| compound | functional | remark | per-atom formation energy [eV/atom] |
|---|---|---|---|
| Co75B14Zr7Fe4 glass | ML-r²SCAN | a learned potential made the glass | 0.0 |